Crystal  Theory  Remark  Formation energy [eV/atom]
amorphous Si26Ge29S45  ML-r²SCAN+rVV10  a learned potential made the glass  -0.3
glassy Sn0.35In0.25Zn0.24Zr0.16O1.64  ML-r²SCAN+rVV10  a learned potential made the glass  -2.1
glassy P0.81Si0.19Ox  ML-r²SCAN+rVV10  a learned potential made the glass  -2.3
glassy Nb0.89Y0.11Ox  ML-r²SCAN+rVV10  a learned potential made the glass  -2.9
glassy Si0.52Se0.48  ML-r²SCAN+rVV10  a learned potential made the glass  -0.2
melt-quenched amorphous Fe0.67Nb0.22Si0.11  ML-r²SCAN  a learned potential made the glass  0.0
glassy Ta0.73Sr0.27O2.1  ML-r²SCAN+rVV10  a learned potential made the glass  -3.2
glassy Al0.46Ta0.46Te0.08O2  ML-r²SCAN+rVV10  a learned potential made the glass  -2.9
glassy Ga0.48Se0.29Te0.23  ML-r²SCAN+rVV10  a learned potential made the glass  -0.4
melt-quenched amorphous W0.59Si0.31Mg0.1  ML-r²SCAN  a learned potential made the glass  0.2
amorphous Y58Co22Zr20 oxide  ML-r²SCAN+rVV10  a learned potential made the glass  -3.5
glassy silicon zirconium oxynitride (Si0.63Zr0.37O0.58N0.947)  ML-r²SCAN+rVV10  a learned potential made the glass  -2.0
amorphous Si73Mo12H8O7 at 2.163 g/cm³  ML-r²SCAN+rVV10  a learned potential made the glass  -0.1
glassy Si0.69Ni0.31 (density 2.652 g/cm³)  ML-r²SCAN+rVV10  a learned potential made the glass  0.0
glassy silicon calcium boron aluminum oxynitride (Si0.52Ca0.29B0.16Al0.03O0.709N0.604)  ML-r²SCAN+rVV10  a learned potential made the glass  -2.2
glassy La0.46Zr0.34Ge0.2O1.77  ML-r²SCAN+rVV10  a learned potential made the glass  -3.4
glassy Se0.72Zn0.13Sb0.12As0.03  ML-r²SCAN+rVV10  a learned potential made the glass  -0.2
amorphous Sb57Te22S21  ML-r²SCAN+rVV10  a learned potential made the glass  0.0
glassy Ga0.79Ta0.21Ox  ML-r²SCAN+rVV10  a learned potential made the glass  -2.3
glassy Ge0.79Ta0.21Ox  ML-r²SCAN+rVV10  a learned potential made the glass  -2.0
glassy Bi0.44Al0.23Ta0.17Ga0.16O1.67  ML-r²SCAN+rVV10  a learned potential made the glass  -2.2
glassy Hf0.5Ta0.36Y0.14O2.11  ML-r²SCAN+rVV10  a learned potential made the glass  -3.5
melt-quenched amorphous Pt0.61Bi0.22B0.17  ML-r²SCAN  a learned potential made the glass  -0.2
glassy S0.86In0.14  ML-r²SCAN+rVV10  a learned potential made the glass  -0.1
amorphous Ni80Ta14W6  ML-r²SCAN  a learned potential made the glass  0.0
glassy Si0.7Ni0.24N0.06 (density 2.397 g/cm³)  ML-r²SCAN+rVV10  a learned potential made the glass  0.0
amorphous Fe76Co7Zr8Y9  ML-r²SCAN  a learned potential made the glass  0.1
glassy Pb0.47Si0.23Al0.22Ti0.08O1.42  ML-r²SCAN+rVV10  a learned potential made the glass  -2.4
amorphous Ag77La23 oxynitride with 48% N  ML-r²SCAN+rVV10  a learned potential made the glass  -0.8
glassy Te0.53Pb0.47O1.53  ML-r²SCAN+rVV10  a learned potential made the glass  -1.2
melt-quenched amorphous Ni0.66W0.23Sb0.11  ML-r²SCAN  a learned potential made the glass  0.1
amorphous Bi45As37Al18 oxynitride with 27% N  ML-r²SCAN+rVV10  a learned potential made the glass  -1.4